CsRbCdI4 (P21/m, No. 11); ML-r2SCAN+rVV10; effective hole mass: 1.03 m₀
ordered Cs0.75K0.25Au (Pmmm, No. 47); ML-r²SCAN; effective hole mass: 0.242 m₀
C32H28Cl6N8O4Zn (P-1, No. 2); ML-r2SCAN+rVV10; effective hole mass: 10.8 m₀
Ni4Te3Pd8SeO24 (C2/c); ML-r2SCAN+U; effective hole mass: 4.1 m₀
Ac2CuSbSe5 (Pnma); ML-r2SCAN+rVV10; effective hole mass: 1.49 m₀
PH14AuC11O2 (C2); ML-r2SCAN+rVV10; effective hole mass: 4.1 m₀
AgAlTi2O6 (P-3m1); ML-r²SCAN; effective hole mass: 3.7 m₀
Ga2Mo4O9 (P-3c1, No. 165); ML-r2SCAN+U; effective hole mass: 5.7 m₀